Estimates from a network trained on simulations for possibly hypothetical materials (not calculations)

crystal & space group & case & method & remark & result \\
\hline
HfTiNb & C2/m & (10-1) surface & ML-DFT-r2SCAN & - & surface energy 1.99 J/m2 \\
Hf & P63/mmc & dilute Al solute & ML-DFT-r2SCAN & - & heat of solution from its element -0.63 eV \\
Si$_{0.91}$Y$_{0.09}$O$_{1.257}$N$_{0.465}$ glass & - & - & ML-DFT-r2SCAN & a learned potential made the glass & predicted gap with tail states 3.65 eV \\
YTa$_2$N$_4$ & Pnma & neutral $\mathrm{v_{N}}$, N-rich chemical potentials & ML-DFT-PBEsol & - & formation energy 3.11 eV \\
RbPa(BO3)2 & C2/c & - & ML-DFT-r2SCAN & - & mean electron effective mass 32 m_e \\
Ag$_2$InSbO$_6$ & Fmmm & - & ML-DFT-HSE06 & - & predicted band gap 1.04 eV \\
Mg$_3$Pt$_2$Zn$_4$ & P-3m1 & - & ML-DFT-PBEsol & - & bulk modulus 104 GPa \\
amorphous La68Ni25Al7 oxide & - & - & ML-r2SCAN with HSE06's shift & a learned potential made the glass; this method failed a lab check & predicted Tauc gap 4.27 eV \\